Surrogate-model predictions

Compound	Method	Remark	W_sep [J/m^2]
yttrium monoselenide (100)/ruthenium dioxide (101) interface	ML-r²SCAN+rVV10	-	3
Cmcm ZrGe2(010) on Imm2 Cu2SnTe3(101)	ML-r²SCAN+rVV10	-	1.5
scandium monosilicide (111)/copper gallium diselenide (103) interface	ML-r²SCAN+rVV10	this method failed a lab check: work of separation	1.6
P-3m1 Nd2O3(0001) on P-3m1 Nd2O2Se(0001)	ML-r²SCAN+rVV10	-	2.3
Cu3Au(111) on B-ended ScB2(0001) (aluminium diboride structure)	ML-r²SCAN+rVV10	this method has passed no lab check, and failed one on pairs that react	3.8
lithium sulfide (110)/silver zinc tin sulfide (001) interface	ML-r²SCAN+rVV10	-	0.6
P63/mmc Re(10-11) on P21212 Pd7Se4(010)	ML-r²SCAN+rVV10	-	3.6
Pm-3m LaSn3(111) on Pm-3m KMnF3(111)	ML-r²SCAN+rVV10	this method failed a lab check: work of separation	1.1
titanium disilicide (010) [Cmcm]/indium oxide (100) interface	ML-r²SCAN+rVV10	this method failed a lab check: work of separation	2.5
tetragonal lead titanate (100)/cubic zinc sulfide (110) interface	ML-r²SCAN+rVV10	-	0.7
P4/mmm Sr2Nb5O9(001) on Fm-3m YSb(100)	ML-r²SCAN+rVV10	-	0.9
PtSn₂(110)/ruthenium dioxide (100) interface	ML-r²SCAN+rVV10	-	1.2